Output of a DFT surrogate (not first-principles results)

When orthorhombic Mg5SiIn6 (No. 71) is calculated with ML-DFT-r2SCAN, the mean interband ε2 from 800 to 2500 nm is 60.2. We ran ML-DFT-r2SCAN on orthorhombic RuNi4Tc (No. 65) and found that its elastic constant (C12) is 205 GPa. When Pm-3m ScPt3(111) on P42/mnm SnO2(110) is calculated with ML-r2SCAN+rVV10 with HSE06 band edges (remark: this method failed a lab check), the hole barrier is 2.93 eV. We ran ML-DFT-r2SCAN on orthorhombic SnSc2Mg5 (No. 71) and found that its resistivity times mean free path along best axis is 15.3 ×10⁻¹⁶ Ω m². We ran ML-DFT-r2SCAN on Zn7(HAsO4)4(AsO4)2 (P-1) and found that its predicted gap slope with log volume is -2.03 eV. We ran ML-DFT-r2SCAN on tetragonal Al4Hf2Y (No. 139) and found that its absorption of a small sphere in water (700 to 1350 nm) is 6.25 μm²/μm³. When Co4BH12C7O12 (C2) is calculated with ML-DFT-HSE06, the birefringence is 0.071. We ran ML-DFT-r2SCAN on michenerite (PdBiTe) and found that its interband ε2 (3 eV) is 16.6. When SrYGe6 (P4/mmm) is calculated with ML-DFT-r2SCAN, the permittivity at 633 nm (ε2) is 24.1. We ran ML-DFT-r2SCAN on tetragonal AgPtHf2 (No. 123) and found that its elastic constant (C66) is 51.2 GPa. When amorphous In21.7Ge12.7Ga3O62.5 is calculated with ML-r2SCAN+rVV10 (remark: a learned potential made the glass), the mean bond length is 2.036 Å. When tetragonal Ga2NiCo (No. 123) is calculated with ML-DFT-r2SCAN, the sunlight absorbed by an opaque piece is 44.2 %.